Surrogate-model predictions

fcc Cu(100)/L12 ThRh3(110) junction by ML-r2SCAN+rVV10 → work of separation 3.62 J/m²
I4/mmm Bi2O2Se(112) on Pnma GaO2H(100) by ML-r2SCAN+rVV10 → work of separation 0.38 J/m²
hexagonal YCu5(0001)/trigonal Ti2O(0001) junction by ML-r2SCAN+rVV10 → work of separation 4.24 J/m²
Mn5Si3-type Y5Si3(0001)/rhombohedral Sb(0001) junction by ML-r2SCAN+rVV10 → work of separation 1.64 J/m²
P4/mmm TiAl(001) on Pm-3m TmIn3(100) by ML-r2SCAN+rVV10 → work of separation 3.37 J/m²
wurtzite-derived Zn2PN3(100)/HfO2(010) [Pbca] junction by ML-r2SCAN+rVV10 → work of separation 2.85 J/m²
Pm-3m TmTl(110) on P3221 SiO2(10-10) by ML-r2SCAN+rVV10 (remark: this method failed a lab check: work of separation) → work of separation 2.98 J/m²
tetragonal Pt3Ge(101)/tetragonal Sn(100) junction by ML-r2SCAN+rVV10 → work of separation 2.36 J/m²
R-3m Sb(0001) on Fd-3m LaNi2(111) by ML-r2SCAN+rVV10 → work of separation 1.7 J/m²
I41/amd Sn(100) on P3121 BeF2(10-10) by ML-r2SCAN+rVV10 (remark: this method failed a lab check: work of separation) → work of separation 0.36 J/m²
Fm-3m ErAs(100) on Pm-3m BaZrO3(100) by ML-r2SCAN+rVV10 (remark: this method failed a lab check: work of separation) → work of separation 1.58 J/m²
Fm-3m ScSe(100) on Pnma ZrPtGe(100) by ML-r2SCAN+rVV10 → work of separation 2.15 J/m²